Learned estimates of DFT results for possibly hypothetical materials (not first-principles results)

Q: What does ML-HSE06 + spin-orbit coupling give for the junction between CdxMg1−xS (x = 0.0625) and GaAs1−xPx (x = 0.3125), pseudomorphic on Ge(110) (remark: this method failed a lab check)?
A: The band offset VBM(Cd0.0625Mg0.9375S) − VBM(GaAs0.6875P0.3125) is -2.35 eV.

Task: estimate the ML-HSE06 + spin-orbit coupling result for the junction between AlAs1−xPx (x = 0.1875) and AlP, pseudomorphic on GaAs(001) (remark: this method failed a lab check).
Answer: band offset VBM(AlAs0.8125P0.1875) − VBM(AlP) 0.28 eV